Surrogate-model predictions

* C2/m Ca3V2O8(201) on R-3c Ga2O3(01-12): ML-r2SCAN+rVV10 interface separation energy 1.19 J/m²
* Fd-3m Pd13Te3(111) on Pm-3m MgPd(111): ML-r2SCAN+rVV10 interface separation energy 3.57 J/m²
* I4/mmm La2BiO2(101) on P-3m1 Hf2N2S(0001): ML-r2SCAN+rVV10 (remark: this method failed a lab check: work of separation) interface separation energy 1.11 J/m²
* Pm-3m YMg(110) on Fm-3m CaTe(100): ML-r2SCAN+rVV10 (remark: this method failed a lab check: work of separation) interface separation energy 0.77 J/m²
* P63/mmc Zn(0001) on Fm-3m AgCl(110): ML-r2SCAN+rVV10 (remark: this method failed a lab check: work of separation) interface separation energy 0.96 J/m²
* P21/m TiS3(001) on I4/mmm Ca4As2O(001): ML-r2SCAN+rVV10 interface separation energy 0.51 J/m²
* Fm-3m ErSb(100) on F-43m ZnTe(100): ML-r2SCAN+rVV10 (remark: this method failed a lab check: work of separation) interface separation energy 0.89 J/m²
* Pm-3m TaIr3(111) on Fm-3m Cu(100): ML-r2SCAN+rVV10 interface separation energy 4.03 J/m²
* Fd-3m LaNi2(110) on Fm-3m Co(110): ML-r2SCAN+rVV10 interface separation energy 3.97 J/m²
* Fm-3m ZrO2(111) on Fm-3m SrO(100): ML-r2SCAN+rVV10 interface separation energy 0.5 J/m²
* Im-3m W(110) on I4/mmm Pa(101): ML-r2SCAN+rVV10 interface separation energy 4.74 J/m²
* P6_3/mmc V2AlC(0001) on Cmcm BaCu4S3(010): ML-r2SCAN+rVV10 (remark: this method failed a lab check: work of separation) interface separation energy 2.46 J/m²